Machine-learning estimates, not calculations

monoclinic ZrO2, diffusion of interstitial N, q = -1
functional: ML-estimated HSE06
migration barrier: 2.14 eV

HfSiO4 (I41/amd), As migration by the interstitial mechanism, zircon-type, charge +5
functional: ML-HSE06
migration barrier: 1.5 eV